Formula & Symmetry & Case & Theory & Remark & Result \\
\hline
Na$_2$LiPm$_2$H$_6$N$_5$ & #2 & - & ML-r2SCAN & - & high-frequency dielectric constant 3.93 \\
MgSnN$_2$ & #156 & - & ML-r2SCAN & - & r2SCAN high-frequency relative permittivity 5.84 \\
BaCa$_2$Sc$_2$WO$_9$ & #2 & - & ML-r2SCAN & without LO-TO splitting & highest optical phonon frequency at Γ 830 cm⁻¹ \\
DySI & #59 & for T = 300 K & ML-r2SCAN+rVV10 & - & lattice thermal conductivity without isotope scattering 2.33 W m-1 K-1 \\
AgCd$_2$AlSe$_4$ & #8 & - & ML-r2SCAN+rVV10 & - & effective mass of holes 0.74 m0 \\
In$_{0.25}$Ga$_{0.75}$As/In$_{0.4375}$Al$_{0.5625}$As$_{0.375}$P$_{0.625}$ heterojunction on InP(001) & - & - & ML-HSE06 + spin-orbit coupling & this method failed a lab check & ΔE$_c$ (In$_{0.4375}$Al$_{0.5625}$As$_{0.375}$P$_{0.625}$ relative to In$_{0.25}$Ga$_{0.75}$As) 0.64 eV \\
CaHf$_7$S$_{12}$ & #5 & - & ML-r2SCAN & without LO-TO splitting & highest optical phonon frequency at Γ 374 cm⁻¹ \\
a-SiBaAlO$_x$N$_y$ (Si:Ba:Al = 65:21:14, O:N = 51:49) & - & - & ML-r2SCAN+rVV10 & a learned potential made the glass & tensile modulus 104 GPa \\
CdSe0.875Te0.125/GaAs0.25Sb0.75 on InP(110) & - & - & ML-HSE06 + spin-orbit coupling & this method failed a lab check & ΔE$_c$ (GaAs$_{0.25}$Sb$_{0.75}$ relative to CdSe$_{0.875}$Te$_{0.125}$) 0.61 eV \\
AuSn contact to β-Ga$_2$O$_3$ ($\bar{2}$01) & - & - & ML-r2SCAN with HSE06 band edges & this method failed a lab check & barrier height Φ$_{Bn}$ 0.60 eV \\
CrAl$_2$O$_6$ & #8 & - & ML-HSE06 & - & predicted band gap E$_g$ 3.14 eV \\
a-SiO$_2$/a-HfO$_2$ interface with Nb–Pa oxide interlayer (cation ratio 75:25) & - & - & ML-r2SCAN & a learned potential made the glass; this method failed a lab check; the HfO2 is largely crystalline & threshold voltage shift -0.216 V \\
Fe (110)/LaOCl (001) & - & - & ML-r2SCAN+rVV10 & this method failed a lab check & separation work 0.65 J m⁻² \\
Sn$_2$Br$_3$F & #12 & - & ML-r2SCAN+U+rVV10 & - & ΔH$_f$ -1.19 eV atom⁻¹ \\
Nd$_2$NbC$_2$ & #136 & - & ML-r2SCAN & - & shear elastic modulus 66 GPa \\
amorphous Ti56Mg21La14Si9 oxide & - & - & an ML model of a learned potential & - & specific mass 4.40 g/cm3 \\
Ru$_2$(C$_3$H$_2$O$_6$)$_3$·6H$_2$O & #155 & - & ML-HSE06 & - & high-frequency dielectric constant 2.48 \\
Cu(111) on SnO(001) (litharge structure) & - & - & ML-r2SCAN+rVV10 with HSE06 band edges & - & barrier height Φ$_{Bn}$ -0.34 eV \\
Fm-3m PbSe(111) on Fd-3m MgAl2O4(110) & - & - & ML-r2SCAN+rVV10 & this method failed a lab check & ideal work of separation (W$_{sep}$) 0.58 J m⁻² \\
Be contact to diamond (100) & - & - & ML-r2SCAN with HSE06 band edges & this method failed a lab check & barrier height Φ$_{Bn}$ 4.46 eV \\
W$_3$Ni/ZrO$_2$ stack, interfacial oxygen 2 nm⁻² & - & - & ML-r2SCAN & a learned potential made the glass; this method failed a lab check & metal gate effective work function 4.17 eV \\
Zn dissolved in Ag at 750 K & - & - & ML-r2SCAN & - & free energy of solute segregation to grain boundaries -0.14 eV \\
MoTi/Al$_2$O$_3$ stack, interfacial oxygen 2 nm⁻² & - & - & ML-r2SCAN & a learned potential made the glass; this method failed a lab check & metal gate effective work function 3.92 eV \\
HfZr$_4$O & #15 & - & ML-r2SCAN+rVV10 & - & predicted band gap E$_g$ 0.00 eV \\
CsYMgZnSeS$_3$ & #160 & - & ML-r2SCAN+rVV10 & - & shear elastic modulus 24.2 GPa \\
Ti$_3$Al (0001) on InSe (0001) (P6$_3$/mmc) & - & - & ML-r2SCAN+rVV10 with HSE06 band edges & this method failed a lab check & barrier height Φ$_{Bn}$ 0.66 eV \\
In$_{0.375}$Ga$_{0.625}$As$_{0.75}$P$_{0.25}$/Al$_{0.8125}$Ga$_{0.1875}$As$_{0.625}$Sb$_{0.375}$ heterojunction on Hg$_{0.1875}$Cd$_{0.8125}$S(110) & - & - & ML-HSE06 + spin-orbit coupling & this method failed a lab check & ΔE$_v$ (In$_{0.375}$Ga$_{0.625}$As$_{0.75}$P$_{0.25}$ relative to Al$_{0.8125}$Ga$_{0.1875}$As$_{0.625}$Sb$_{0.375}$) -0.04 eV \\
Ga$_2$Si$_4$O$_{11}$ & #1 & (10$\bar{1}$) face & ML-r2SCAN+rVV10 & - & VBM depth below vacuum 7.67 eV \\
La$_4$N$_2$S$_3$ & #12 & - & ML-r2SCAN & - & high-frequency dielectric constant 5.96 \\
LaSi contact to ZnO (0001) & - & - & ML-r2SCAN & - & γ$_{int}$ -4.52 J m⁻² \\
Ca$_2$TiSe$_4$ & #1 & (201) face & an ML model of the study of adsorption in HSE06 (starting from r2SCAN+rVV10's structures) & - & HSE06 adsorption energy of O 0.72 eV \\
NiAl (110)/KMgF$_3$ (110) & - & - & ML-r2SCAN+rVV10 & this method failed a lab check & separation work 0.61 J m⁻² \\